Estimates for ideal, clean interfaces

formula	theory	remark	result
Fm-3m cadmium fluoride (110) with a Fm-3m nickel(100) overlayer	ML-r2SCAN+rVV10	this method failed a lab check: work of separation	work of separation (WoS) 1.33 J m⁻²
Imma BaAg2(011) on I4/mmm In(101)	ML-r2SCAN+rVV10	-	work of separation (WoS) 1.14 J m⁻²
Fm-3m Co2MnGa(100) with a R-3m diyttrium carbide (10-14) overlayer	ML-r2SCAN+rVV10	-	work of separation (WoS) 3.12 J m⁻²
Zn(0001) on MoN-ended MoN(11−20) (δ-MoN structure)	ML-r2SCAN+rVV10	this method has passed no lab check, and failed one on pairs that react	interfacial cleavage energy 2.08 J m⁻²
P6_3/mmc thallium(10-10) with a Fm-3m copper(100) overlayer	ML-r2SCAN+rVV10	-	work of separation (WoS) 1.75 J m⁻²
P2_13 ruthenium monosilicide (110) with a Cmcm yttrium monosilicide (010) overlayer	ML-r2SCAN+rVV10	this method failed a lab check: work of separation	work of separation (WoS) 2.77 J m⁻²
Pm-3m PdCu3(110) on P63mc ZnO(11-20)	ML-r2SCAN+rVV10	this method failed a lab check: work of separation	work of separation (WoS) 1.65 J m⁻²
Fm-3m palladium(100) with a Pnma titanium monosilicide (210) overlayer	ML-r2SCAN+rVV10	-	work of separation (WoS) 4.23 J m⁻²
P6_3/mmc YCuO2(11-22) with an I4/mcm strontium disulfide (001) overlayer	ML-r2SCAN+rVV10	-	work of separation (WoS) 1.2 J m⁻²
P6_3/mmc Ti2AlC(0001) with a Pbam Ru5Si3(110) overlayer	ML-r2SCAN+rVV10	-	work of separation (WoS) 5.12 J m⁻²
P-3m1 CaZn2P2(0001) on P-3m1 SrMg2N2(10-11)	ML-r2SCAN+rVV10	-	work of separation (WoS) 1.1 J m⁻²
P-3m1 Ni2In3(01-11) with an Im-3m iron(110) overlayer	ML-r2SCAN+rVV10	-	work of separation (WoS) 2.65 J m⁻²
Fm-3m palladium(100) with a P6_3/mmc cobalt(10-11) overlayer	ML-r2SCAN+rVV10	-	work of separation (WoS) 3.78 J m⁻²
Pnma SrCaSi(001) with a P6_3mc cadmium selenide (10-10) overlayer	ML-r2SCAN+rVV10	-	work of separation (WoS) 1.23 J m⁻²
P4_2/mnm germanium dioxide (110) with a R-3m cadmium cyanamide (01-12) overlayer	ML-r2SCAN+rVV10	-	work of separation (WoS) 0.81 J m⁻²
molybdenum(110) deposited on calcium titanate (001)	ML-r2SCAN+rVV10	this method failed a lab check: a work of adhesion's change between two substrates	interfacial cleavage energy 1.96 J m⁻²
Pna2_1 zinc silicon nitride (010) with a Cmc2_1 potassium trisulfide (010) overlayer	ML-r2SCAN+rVV10	-	work of separation (WoS) 0.84 J m⁻²
P6/mmm ThIr5(10-10) on Pnma Pt2Ge3(201)	ML-r2SCAN+rVV10	-	work of separation (WoS) 3.41 J m⁻²
tungsten(110) deposited on dititanium nitride (101)	ML-r2SCAN+rVV10	this method has passed no lab check, and failed one on pairs that react	interfacial cleavage energy 3.72 J m⁻²
I-42d AgGaS2(103) on P63/mmc InGaO3(0001)	ML-r2SCAN+rVV10	-	work of separation (WoS) 1.34 J m⁻²
Fm-3m lithium telluride (111) with an I4/mmm Th2N2Te(103) overlayer	ML-r2SCAN+rVV10	-	work of separation (WoS) 0.67 J m⁻²
I4/mmm barium peroxide (001) with a Pm-3m PrMg(100) overlayer	ML-r2SCAN+rVV10	this method failed a lab check: work of separation	work of separation (WoS) 6.42 J m⁻²
Imm2 copper germanium telluride (010) with a P6_3/mmc rhenium(10-11) overlayer	ML-r2SCAN+rVV10	-	work of separation (WoS) 2.47 J m⁻²
F-43m LiAlSi(110) with a Fd-3m zinc aluminate (110) overlayer	ML-r2SCAN+rVV10	-	work of separation (WoS) 1.76 J m⁻²